Output of a DFT surrogate for known or invented materials.

Q: What does ML-r2SCAN+rVV10 with HSE06 band edges give for a Sc vacancy in Sc3SbSe6 (space group P2_1/m, monoclinic) (optimal growth conditions for forming the defect) (remark: further charges may be stable)?
A: The formation energy ΔEf with the Fermi level at the center of the bandgap is 0.22 eV.

Q: What does ML-r²SCAN give for a (-114)-oriented surface of La2PbYTe4 (space group P-1, triclinic)?
A: The surface energy σ is 0.38 J m-2.

Task: estimate the ML-GGA-PBEsol result for VSc4Ge3 (space group P2_1/c, monoclinic).
Answer: predicted VBM–CBM gap 0.00 eV

Q: What does ML-r2SCAN with HSE06 band edges give for interstitial In in ScIn5Sn2O13 (space group C2/m) (remark: further charges may be stable)?
A: The charge-state transition level (+/0) referenced to the VBM is 3.08 eV.